Estimates from a network trained on simulations for materials that may not exist (not calculations):

compound; functional; remark; mass density [g/cm³]
amorphous Fe75Co9B12Mo4; ML-r2SCAN; a learned potential made the glass; 7.73
amorphous 56.1GeO2·23.7In2O3·20.1Al2O3; ML-r2SCAN+rVV10; a learned potential made the glass; 4.97
amorphous Ga16Ge12S72; ML-r2SCAN+rVV10; a learned potential made the glass; 2.74
amorphous 49.7ZnO·24.8La2O3·9.4Ga2O3·16.1WO3; ML-r2SCAN+rVV10; a learned potential made the glass; 6.18